Estimated by a model fitted to DFT

α-quartz SiO2, Li–Ge defect pair (Li_i–Ge_Si); estimated HSE (remark: shallow levels aren't counted); (+/-) thermodynamic transition level above the valence band edge: 5.45 eV
baddeleyite-type HfO2, Fe–As defect pair (Fe_i–As_Hf); ML-estimated HSE; binding energy Eb for neutral defects (positive means attraction): 1.86 eV
cubic Y2O3 [Ia-3], Ca on Y's site next to interstitial Be; ML-HSE; binding energy Eb for (Ca_Y-Be_i)^+ formed from Ca_Y^- + Be_i^2+ (positive means attraction): 0.91 eV
α-Al2O3 [R-3c], Si–Se defect pair (Si_O–Se_O); estimated HSE; binding energy Eb for (Se_O-Si_O)^4+ formed from Se_O^0 + Si_O^4+ (positive means attraction): 1.57 eV